Estimates for ideal, clean interfaces

ML-predicted r2SCAN+rVV10 gives Cu$_3$Al (100) [Pmmn] grown on Nb$_2$Se (100) [C2/m] a work of separation of 2.1 J/m².

ML-predicted r2SCAN+rVV10 predicts that the interface between Al (001) and TaN-terminated TaN (10−11) (tungsten carbide structure) (remark: this method has passed no lab check, and failed one on pairs that react) has a work of separation of 3 J/m².